CaTe2S5 (space group Pbcn), at 300 K / ML-r²SCAN / lattice thermal diffusivity: 0.52 mm²/s
SrB₂S₄ (space group Cccm), evaluated at temperature T = 300 K / ML-r²SCAN / lattice thermal diffusivity: 5.4 mm²/s
Li₂MnGe₂Se₆ (space group I4/mcm), evaluated at temperature T = 300 K / ML-r²SCAN+rVV10 / lattice thermal diffusivity: 1.46 mm²/s
Ca₂Zn₄GeO₈ (space group P1̄), evaluated at temperature T = 300 K / ML-r²SCAN / lattice thermal diffusivity: 1.34 mm²/s
Na₃Cr₂TiS₆ (space group C2/m), evaluated at temperature T = 300 K / ML-r²SCAN / lattice thermal diffusivity: 2.17 mm²/s
Na₂CuGe₂O₆ (space group Pmc2₁), evaluated at temperature T = 300 K / ML-r²SCAN / lattice thermal diffusivity: 1.34 mm²/s
Ba₂EuSi₆O₁₂N₂ (space group P3̄), evaluated at temperature T = 300 K / ML-r²SCAN / lattice thermal diffusivity: 1.26 mm²/s
C₈H₄CuN₄CoS₄ (space group P4₂/mmc), evaluated at temperature T = 300 K / ML-r²SCAN+rVV10 / lattice thermal diffusivity: 0.74 mm²/s
Zn2GaSc3Se8 (space group R-3m), at 300 K / ML-r²SCAN / lattice thermal diffusivity: 2.16 mm²/s
CaMnMg₃₀O₃₂ (space group P4/mmm), evaluated at temperature T = 300 K / ML-r²SCAN / lattice thermal diffusivity: 8.4 mm²/s
Ca₃Co₂Si₄O₁₄ (space group P1), evaluated at temperature T = 300 K / ML-r²SCAN+U / lattice thermal diffusivity: 0.88 mm²/s
InSbF₆ (space group C2/m), evaluated at temperature T = 300 K / ML-r²SCAN / lattice thermal diffusivity: 0.57 mm²/s
GaRhF₆ (space group R3̄), evaluated at temperature T = 300 K / ML-r²SCAN+U / lattice thermal diffusivity: 6.0 mm²/s
Cs5Ta2S4F9 (space group Immm), at 300 K / ML-r²SCAN+rVV10 / lattice thermal diffusivity: 0.48 mm²/s
MgFeSn2O6 (space group P1), at 300 K / ML-r²SCAN+U / lattice thermal diffusivity: 3.28 mm²/s
antifluorite K₂S, evaluated at temperature T = 300 K / ML-r²SCAN+rVV10 / lattice thermal diffusivity: 3.61 mm²/s
LiTeO₄ (space group P2₁/c), evaluated at temperature T = 300 K / ML-r²SCAN / lattice thermal diffusivity: 2.33 mm²/s
Ti3H8CO12 (space group I-42m), at 300 K / ML-r²SCAN / lattice thermal diffusivity: 1.20 mm²/s
Zn₇Ni₈CoO₁₆ (space group R3̄m), evaluated at temperature T = 300 K / ML-r²SCAN+U / lattice thermal diffusivity: 3.22 mm²/s
MgAs2O6 (space group Cmcm), at 300 K / ML-r²SCAN / lattice thermal diffusivity: 6.4 mm²/s
Zn₇Ag₃Pd₃Rh₃O₁₉ (space group P3̄m1), evaluated at temperature T = 300 K / ML-r²SCAN / lattice thermal diffusivity: 2.68 mm²/s
NiTaO3F (space group Pm-3m), at 300 K / ML-r²SCAN / lattice thermal diffusivity: 2.88 mm²/s
Ba₃GaN₃ (space group Cmcm), evaluated at temperature T = 300 K / ML-r²SCAN / lattice thermal diffusivity: 0.95 mm²/s
TiAl₂GeO₇ (space group P1̄), evaluated at temperature T = 300 K / ML-r²SCAN / lattice thermal diffusivity: 4.4 mm²/s
Sr2YNbO6 (space group C2/m), at 300 K / ML-r²SCAN / lattice thermal diffusivity: 1.03 mm²/s
RaSm2O4 (space group Pnma), at 300 K / ML-r²SCAN / lattice thermal diffusivity: 1.81 mm²/s
CaBi₂S₄ (space group R3̄m), evaluated at temperature T = 300 K / ML-r²SCAN+rVV10 / lattice thermal diffusivity: 2.07 mm²/s
Sr3CrN4 (space group Pmn21), at 300 K / ML-r²SCAN / lattice thermal diffusivity: 1.99 mm²/s
CuMg2InTe4 (space group I-42m), at 300 K / ML-r²SCAN / lattice thermal diffusivity: 5.3 mm²/s
K₄Li₃F₉ (space group Fm3̄m), evaluated at temperature T = 300 K / ML-r²SCAN / lattice thermal diffusivity: 0.57 mm²/s
MnPtPO₆ (space group C2/c), evaluated at temperature T = 300 K / ML-r²SCAN+U / lattice thermal diffusivity: 4.4 mm²/s
Cs₄CrMoF₁₂ (space group P1), evaluated at temperature T = 300 K / ML-r²SCAN+U / lattice thermal diffusivity: 0.286 mm²/s